Machine-learning estimates, not calculations

[ML-HSE06] wurtzite AlN, La on Al's site next to interstitial Cl (remark: shallow levels aren't counted): (0/-1) level measured from the valence band maximum = 3.23 eV
[ML-r2SCAN] tetragonal ZrO2, Ge_i [+2]: migration enthalpy = 1.74 eV
[surrogate HSE06] silicon, K interstitial in the first coordination shell of a single Au atom replacing Si: binding energy (positive if they attract) (between neutral defects) = 1.17 eV
[surrogate HSE06] α-Al2O3, B replacing an Al atom next to a vacant O site: binding energy when E_F lies at mid-gap = 0.82 eV
[surrogate HSE06] InGaZnO4 in P2/m, Si atom occupying a Ga site beside Nb at a Zn site, an ordered alloy: reaction energy gain for Nb_Zn(+3) + Si_Ga(+1) → Nb_Zn–Si_Ga(+4) = -0.7 eV
[estimated r2SCAN] SiC in F-43m, Zn hopping via vacancies, 3C, on C's site, paired with a vacancy of C, charge -2: energy barrier for diffusion (excluding formation) = 4.88 eV
[ML-HSE06] monoclinic HfO2 in P21/c, Al on Hf's site next to Cu on Hf's site (remark: shallow levels aren't counted): E(-1/-2) − E_VBM = 1.41 eV
[estimated HSE06] SiGe, ordered as zinc blende (the real alloy is random), 1NN complex of N occupying one Si site with B occupying one Ge site (remark: shallow levels aren't counted): distance of the 0/-1 level below the conduction band = 0.43 eV
[estimated HSE06] zinc-blende GaSb in F-43m, O occupying one Sb site and a single Mn atom replacing Ga side by side: binding energy at E_F = mid-gap = 0.78 eV
[ML-predicted HSE06] α-quartz SiO2, Sn on the Si site next to a missing O atom (remark: shallow levels aren't counted): thermodynamic 0/-1 level above the valence band = 6.23 eV
[surrogate HSE06] α-BeO, F_O-Si_Be complex (remark: shallow levels aren't counted): -1/-3 ionization level above the VBM = 8.52 eV
[surrogate HSE06] anatase TiO2, F_O-Mg_Ti pair: neutral complex dissociation energy = 2.68 eV
[surrogate HSE06] C in Fd-3m, extra Ni atom between lattice sites adjacent to the Ge-on-C substitution: fixed-charge binding energy for Ge_C(0) + Ni_i(-1) → Ge_C–Ni_i(-1) = 0.63 eV
[estimated HSE06] hexagonal GaN, In on Ga's site next to interstitial Cu (remark: shallow levels aren't counted): ε(+2/+1) referenced to the valence band edge = 0.59 eV
[estimated hybrid DFT (HSE06)] monoclinic gallium(III) oxide, Be-for-Ga substitution neighboring a vanadium interstitial defect: binding energy of the complex for Be(Ga)′ + vanadium(i)^•• ⇌ (Be(Ga)–vanadium(i))^• (positive means attraction) = 1.59 eV
[ML-predicted HSE06] zinc-blende GaAs, Si_Ga-Te_As pair: binding energy of the pair in charge state +2 = -0.51 eV
[surrogate HSE06] zinc-blende ZnS in F-43m, Cu on Zn's site next to interstitial C (remark: shallow levels aren't counted): transition level below conduction band (-1/-2) = 0.24 eV
[estimated HSE06] bixbyite In2O3, Cl_O-Cr_i pair: reaction energy gain for Cl_O(+1) + Cr_i(+1) → Cl_O–Cr_i(+2) = -0.48 eV
[surrogate HSE06] rutile SnO2, Sc occupying one Sn site immediately neighbouring the V_Sn defect: binding energy associated with Sc_Sn(+1) + v_Sn(0) → Sc_Sn–v_Sn(+1) = 2.1 eV
[ML-predicted HSE06] B4 ZnO, nearest-neighbour configuration of Si at a site normally held by Zn and the Ca-on-Zn substitution: binding energy when E_F lies at the conduction band's bottom = 0.14 eV
[ML-predicted HSE06] rock-salt MgO, P_O with a neighbouring V_O carrying total charge +3: migration energy = 2.47 eV
[ML-estimated HSE06] zinc-blende CdTe in F-43m, interstitial C next to interstitial Co: pair binding energy at total charge +1 = 0.46 eV
[ML-HSE06] 2H-WSe2 in P63/mmc, first-neighbour pair formed by Zr on the W sublattice and the Ti-on-W substitution (remark: shallow levels aren't counted): 0/-1 thermodynamic level (from VBM) = 0.15 eV
[surrogate HSE06] zinc-blende ZnTe, C on Te's site next to interstitial H (remark: shallow levels aren't counted): -1/-3 ionization level above the VBM = 2.2 eV